# Neural-network predictions for known or invented materials (not simulated directly)

glassy (Al2O3)0.93(B2O3)0.07 was studied in ML-r2SCAN with HSE06's shift (remark: a learned potential made the glass; this method failed a lab check), where its estimated band gap energy by the Tauc method equals 5.65 eV.
Within ML-r2SCAN with HSE06's shift, glassy As5Te40S55 (remark: a learned potential made the glass; this method failed a lab check) is found to have an estimated band gap energy by the Tauc method of 0.90 eV.
glassy 86.4HfO2·10.2Y2O3·3.4Al2O3 was studied in ML-r2SCAN with HSE06's shift (remark: a learned potential made the glass; this method failed a lab check), where its estimated band gap energy by the Tauc method equals 5.52 eV.
glassy 48.1Ga2O3·31.1SiO2·20.7HfO2 was studied in ML-r2SCAN with HSE06's shift (remark: a learned potential made the glass; this method failed a lab check), where its estimated band gap energy by the Tauc method equals 4.33 eV.
glassy Ge17As21Se62 was studied in ML-r2SCAN with HSE06's shift (remark: a learned potential made the glass; this method failed a lab check), where its estimated band gap energy by the Tauc method equals 1.68 eV.
Within ML-r2SCAN with HSE06's shift, amorphous Hf93La7 oxynitride with 15% N (remark: a learned potential made the glass; this method failed a lab check) is found to have an estimated band gap energy by the Tauc method of 4.12 eV.
Within ML-r2SCAN with HSE06's shift, glassy 85ZrO2·15BaO (remark: a learned potential made the glass; this method failed a lab check) is found to have an estimated band gap energy by the Tauc method of 5.18 eV.
Within ML-r2SCAN with HSE06's shift, glassy 50.8Al2O3·28.6GeO2·7.9B2O3·12.7SiO2 (remark: a learned potential made the glass; this method failed a lab check) is found to have an estimated band gap energy by the Tauc method of 5.06 eV.
glassy 33.1Al2O3·42.3SiO2·16.9TiO2·7.7B2O3 was studied in ML-r2SCAN with HSE06's shift (remark: a learned potential made the glass; this method failed a lab check), where its estimated band gap energy by the Tauc method equals 4.45 eV.
Within ML-r2SCAN with HSE06's shift, amorphous Zr74Ti26 oxide (remark: a learned potential made the glass; this method failed a lab check) is found to have an estimated band gap energy by the Tauc method of 4.38 eV.
glassy 81.7GeO2·18.3Al2O3 was studied in ML-r2SCAN with HSE06's shift (remark: a learned potential made the glass; this method failed a lab check), where its estimated band gap energy by the Tauc method equals 4.53 eV.
Within ML-r2SCAN with HSE06's shift, amorphous Co63Si29Sr8 oxide (remark: a learned potential made the glass; this method failed a lab check) is found to have an estimated band gap energy by the Tauc method of 4.05 eV.
Within ML-r2SCAN with HSE06's shift, glassy 66.7Nb2O5·33.3GeO2 (remark: a learned potential made the glass; this method failed a lab check) is found to have an estimated band gap energy by the Tauc method of 4.27 eV.
Within ML-r2SCAN with HSE06's shift, glassy Si40S60 (remark: a learned potential made the glass; this method failed a lab check) is found to have an estimated band gap energy by the Tauc method of 3.06 eV.
glassy 71.8TiO2·28.2Y2O3 was studied in ML-r2SCAN with HSE06's shift (remark: a learned potential made the glass; this method failed a lab check), where its estimated band gap energy by the Tauc method equals 4.33 eV.
Within ML-r2SCAN with HSE06's shift, glassy Zn0.45Si0.43W0.12O0.277N0.928 (remark: a learned potential made the glass; this method failed a lab check) is found to have an estimated band gap energy by the Tauc method of 3.23 eV.
glassy 96Ta2O5·4La2O3 was studied in ML-r2SCAN with HSE06's shift (remark: a learned potential made the glass; this method failed a lab check), where its estimated band gap energy by the Tauc method equals 4.67 eV.
Within ML-r2SCAN with HSE06's shift, glassy Ge10Sb18Se72 (remark: a learned potential made the glass; this method failed a lab check) is found to have an estimated band gap energy by the Tauc method of 1.46 eV.
Within ML-r2SCAN with HSE06's shift, glassy Mg0.63Si0.25Sc0.12O0.524N0.524 (remark: a learned potential made the glass; this method failed a lab check) is found to have an estimated band gap energy by the Tauc method of 3.87 eV.
melt-quenched amorphous Fe86Sn9B5 was studied in ML-r2SCAN with HSE06's shift (remark: a learned potential made the glass; this method failed a lab check), where its estimated band gap energy by the Tauc method equals 2.85 eV.
Within ML-r2SCAN with HSE06's shift, glassy 27.4Al2O3·45.2GeO2·9.6In2O3·17.8SnO2 (remark: a learned potential made the glass; this method failed a lab check) is found to have an estimated band gap energy by the Tauc method of 3.62 eV.
amorphous Cu76Si24 oxide was studied in ML-r2SCAN with HSE06's shift (remark: a learned potential made the glass; this method failed a lab check), where its estimated band gap energy by the Tauc method equals 3.56 eV.
glassy 80.2Al2O3·19.8MgO was studied in ML-r2SCAN with HSE06's shift (remark: a learned potential made the glass; this method failed a lab check), where its estimated band gap energy by the Tauc method equals 5.35 eV.
Within ML-r2SCAN with HSE06's shift, glassy 92.5ZrO2·4.8Y2O3·2.7Lu2O3 (remark: a learned potential made the glass; this method failed a lab check) is found to have an estimated band gap energy by the Tauc method of 5.11 eV.